Predictions of a model fitted to DFT (not simulated directly):

According to ML-DFT-r2SCAN, Sc2Ni4RhSi3 (P-4m2) has an estimated band gap of 0.00 eV.
At the ML-DFT-r2SCAN level, As2MnTi (Pmn21) shows an estimated band gap of 0.00 eV.
According to ML-r2SCANh, C6H12O4S (P21) has an estimated band gap of 5.98 eV.
At the ML-DFT-r2SCAN level, Au8Ba3Fe4Ga6Pd16Sr3 (R3m) shows an estimated band gap of 0.00 eV.